Estimated by a model fitted to DFT

According to ML-estimated HSE06, the nearest-neighbour configuration of one Mn atom in place of a host Hf atom and Nb on the Hf sublattice in monoclinic HfO2 has a binding energy for all-neutral constituents of 2.24 eV.